Surrogate-model predictions

Formula & Theory & Remark & Result \\
\hline
Fm-3m HfB12(110) on P63/mmc Zr(10-10) & estimated r²SCAN+rVV10 & - & work of interfacial separation 5.48 J/m2 \\
Cr(110)/BeAl$_2$O$_4$(101) & estimated r²SCAN+rVV10 & this method failed a lab check: a work of adhesion's change between two substrates & work of separation (WoS) 1.57 J/m2 \\
TiIr$_3$(111)/YH$_2$(111) interface & estimated r²SCAN+rVV10 & - & work of interfacial separation 2.98 J/m2 \\
Na(110)/GaPO$_4$(01$\bar{1}$2) & estimated r²SCAN+rVV10 & this method failed a lab check: a work of adhesion's change between two substrates & work of separation (WoS) 1.6 J/m2 \\
SrGd$_2$O$_4$(001)/InSe(0001) [P$\bar{6}$m2] interface & estimated r²SCAN+rVV10 & - & work of interfacial separation 0.35 J/m2 \\
Tm(10$\bar{1}$0)/MgAl$_2$C$_2$(0001) interface & estimated r²SCAN+rVV10 & this method failed a lab check: work of separation & work of interfacial separation 2.04 J/m2 \\
Pmmn TaNi3(001) on Fm-3m MgO(100) & estimated r²SCAN+rVV10 & this method failed a lab check: work of separation & work of interfacial separation 1.08 J/m2 \\
Zn(0001)/Ta$_2$O$_5$(110) & estimated r²SCAN+rVV10 & this method failed a lab check: a work of adhesion's change between two substrates & work of separation (WoS) 0.69 J/m2 \\
Au(100)/KDyS$_2$(0001) interface & estimated r²SCAN+rVV10 & this method failed a lab check: work of separation & work of interfacial separation 0.39 J/m2 \\
Fe(110)/LaRu$_2$(110) interface & estimated r²SCAN+rVV10 & - & work of interfacial separation 3.88 J/m2 \\
Nb$_2$GaC(0001)/Ac$_2$O$_3$(0001) interface & estimated r²SCAN+rVV10 & this method failed a lab check: work of separation & work of interfacial separation 1.61 J/m2 \\
AgSbF$_6$(110)/IrSb$_3$(110) interface & estimated r²SCAN+rVV10 & - & work of interfacial separation 0.72 J/m2 \\
ScNiBi(100)/SnF$_3$(100) interface & estimated r²SCAN+rVV10 & - & work of interfacial separation 1 J/m2 \\
P4/nmm ZrSiSe(001) on Pnma PdSi(011) & estimated r²SCAN+rVV10 & - & work of interfacial separation 0.69 J/m2 \\
RuSe$_2$(100)/ZnGa$_2$O$_4$(100) interface & estimated r²SCAN+rVV10 & - & work of interfacial separation 1.66 J/m2 \\
Ba$_5$Ta$_4$O$_{15}$(0001)/Ba$_3$Nb$_2$O$_8$(0001) interface & estimated r²SCAN+rVV10 & - & work of interfacial separation 1.55 J/m2 \\
LiZn(110)/In(001) interface & estimated r²SCAN+rVV10 & - & work of interfacial separation 1.52 J/m2 \\
BaPd(010)/ZrSiS(001) interface & estimated r²SCAN+rVV10 & - & work of interfacial separation 0.96 J/m2 \\
Ti$_2$AlC(0001)/hexagonal YSi$_2$(11$\bar{2}$0) interface & estimated r²SCAN+rVV10 & - & work of interfacial separation 3.21 J/m2 \\
body-centered cubic W(110)/Sr$_2$ZnN$_2$(001) interface & estimated r²SCAN+rVV10 & this method failed a lab check: work of separation & work of interfacial separation 1.1 J/m2 \\
PrScO$_3$(100)/cubic CdS(110) interface & estimated r²SCAN+rVV10 & - & work of interfacial separation 1.12 J/m2 \\
Au(100)/cubic PbTiO$_3$(100) interface & estimated r²SCAN+rVV10 & this method failed a lab check: work of separation & work of interfacial separation 0.88 J/m2 \\
P63/mmc Sr(10-10) on Fm-3m TaN(100) & estimated r²SCAN+rVV10 & - & work of interfacial separation 1.08 J/m2 \\
V$_3$B$_2$(201)/KLaTe$_2$(10$\bar{1}$4) interface & estimated r²SCAN+rVV10 & this method failed a lab check: work of separation & work of interfacial separation 1.32 J/m2 \\
body-centered cubic W(110)/AlGaAs$_2$(112) [zincblende (110)] interface & estimated r²SCAN+rVV10 & this method failed a lab check: work of separation & work of interfacial separation 2.85 J/m2 \\
Ag$_3$Sn(001)/VB(010) interface & estimated r²SCAN+rVV10 & - & work of interfacial separation 3.03 J/m2 \\
NdMg$_2$(111)/Rb$_2$S(111) interface & estimated r²SCAN+rVV10 & this method failed a lab check: work of separation & work of interfacial separation 0.5 J/m2 \\
Ba$_3$SnO(110)/Pt(111) interface & estimated r²SCAN+rVV10 & - & work of interfacial separation 2.27 J/m2 \\
Pmmn TaNi3(010) on Immm V3B4(112) & estimated r²SCAN+rVV10 & - & work of interfacial separation 4.8 J/m2 \\
InP(110)/ZnAl$_2$S$_4$(110) interface & estimated r²SCAN+rVV10 & - & work of interfacial separation 0.62 J/m2 \\
Ga(001)/PrHg(110) interface & estimated r²SCAN+rVV10 & - & work of interfacial separation 1.92 J/m2 \\
CdF$_2$(111)/YOF(01$\bar{1}$2) interface & estimated r²SCAN+rVV10 & - & work of interfacial separation 1.63 J/m2 \\